amorphous Al2O3-TiO2 (27.6 mol% TiO2, balance Al2O3)
functional: ML-DFT (r2SCAN)
remark: a learned potential made the glass
ΔE_form: -3.11 eV/atom